Estimates, from a fitted model

# ML-estimated Debye temperature Θ_D [K]; ML-estimated melting point T_m [K]
TmSbZn 258 1600
TiNbVN₃ 736 2400
DyPd₀.₂₉₆Pt₀.₄₄₄Bi₁.₇₆ 172 1400
CeGa₂Ni 278 1400
LaCu₀.₄Te₁.₉₇Ti₀.₀₃ 209 1500
BSrNiS₄ 295 1300
NiGa₂Te₄ 186 980
Rb₃Ni₂VO₆ 292 1400
CeIn₂Ag₆ 193 1100
NaHf2FeO6 466 2000
CeNiBrN (#129) 250 1500
Au0.2Pd0.8Te2 205 980
PdSb₃ (#62) 212 860
Sr₀.₁Mn₁.₀₃Sb 253 1200
W4Ga20S 271 1000
FeAs₂.₁Sb₀.₉ 341 1100